# Learned estimates of DFT results for known or invented materials (not calculations)

We ran ML-r2SCAN meta-GGA on MoN2 (molybdenum dinitride) (P6_422) and found that its predicted band gap is 0.52 eV.

We ran ML-r²SCAN+rVV10 on amorphous lead hafnium silicon oxide (Hf/(Pb+Hf+Si) = 0.19, Si/(Pb+Hf+Si) = 0.17) (remark: a learned potential made the glass) and found that its density is 7.72 g/cm³.

We ran ML-r²SCAN+rVV10 on amorphous MgLaZrHfON (15.8 at.% Mg, 14.1 at.% La, 8.1 at.% Zr, 4.7 at.% Hf, 46.4 at.% O and 10.9 at.% N) (remark: a learned potential made the glass) and found that its density is 5.64 g/cm³.

We ran ML-HSE06 + spin-orbit coupling on GaAs0.75Sb0.25/Al0.25Ga0.75As0.8125Sb0.1875 on GaAs(001) (remark: this method failed a lab check) and found that its electron barrier from the first layer into the second is 0.19 eV.